# Learned estimates of DFT results for real and hypothetical materials (not simulated directly)

compound & space group & method & m*_DOS (electrons) [m₀] \\
\hline
NaHgTcO₄ & Cmcm & ML-r2SCAN+rVV10 & 4.2 \\
Sr4CaMgU2O12 & P21 & ML-r2SCAN & 34 \\
KMgPuTe3 & Cmcm & ML-r2SCAN+rVV10 & 9.2 \\
Y₂O₂(SeO₄) & C2/c & ML-r2SCAN & 0.71 \\
NaRu(AsO₄)₂ & I4̄2m & ML-r2SCAN & 5.6 \\
Cd₂InSb₃Te₂Os₃S₄ & C2 & ML-r2SCAN+rVV10 & 0.79 \\
Rb₄Mn₃I₁₀ & I4/mmm & ML-r2SCAN+U+rVV10 & 1.26 \\
Ba₂SrCaS₄ & Immm & ML-r2SCAN+rVV10 & 0.83 \\
LiAuZrS₄ & P4̄n2 & ML-r2SCAN & 1.25 \\
Cs4B3MoPO12 & C2/c & ML-r2SCAN & 13.4 \\
Ba₄BeCdTe₂O₁₂ & Fm3̄m & ML-r2SCAN & 0.31 \\
Tl2SiAs2S3O3 & P-3 & ML-r2SCAN+rVV10 & 1.25 \\
Sr6La2Ga5Ta3Se24 & R-3m & ML-r2SCAN & 1.33 \\
HgPbF6 & R-3m & ML-r2SCAN & 0.48 \\
manganese(III) fluoride & C2/c & ML-r2SCAN+U & 2.33 \\
MgIrF6 & P-31c & ML-r2SCAN & 16.2 \\
Sr₂ZnIrO₆ & P1̄ & ML-r2SCAN & 2.54 \\
Rb₃CuI₅ & P1̄ & ML-r2SCAN+rVV10 & 8.2 \\
Ti₃SeBr₇ & P3m1 & ML-r2SCAN+U+rVV10 & 5.1 \\
Rb₃CuBr₅ & Ibam & ML-r2SCAN+rVV10 & 10.2 \\
Ra₂ScO₃Cl & P4/nmm & ML-r2SCAN & 0.65 \\
KAg₂AsBr₆ & R3 & ML-r2SCAN+rVV10 & 2.49 \\
SmCd₃As₃ & P6₃/mmc & ML-r2SCAN & 0.80 \\
lithium orthoplumbate & Cmcm & ML-r2SCAN & 0.53 \\
GeS2 & P-3m1 & ML-r2SCAN+rVV10 & 1.04 \\
Y₃AsSe₆ & Cmc2₁ & ML-r2SCAN & 1.55 \\
Cs₃AgMn₂I₈ & C2/m & ML-r2SCAN+U+rVV10 & 0.73 \\
Rb₃Sb₂Br₆Cl₃ & P3̄m1 & ML-r2SCAN+rVV10 & 0.76 \\
Ge20H18P4 & P-1 & ML-r2SCAN+rVV10 & 1.22 \\
CuMg(OH)₄ & P1̄ & ML-r2SCAN+U & 16.8 \\
Sr₆YMn₃In₃O₁₇ & C2/c & ML-r2SCAN+U & 3.4 \\
YAlWO₆ & P4₂nm & ML-r2SCAN & 2.8 \\